ML-r2SCAN meta-GGA predicts that niobium pentoxide (Nb$_{2}$O$_{5}$) in Cmcm (at T = 300 K) has a lattice thermal conductivity κ$_{L}$ for 100 nm grains of 4.8 W/mK.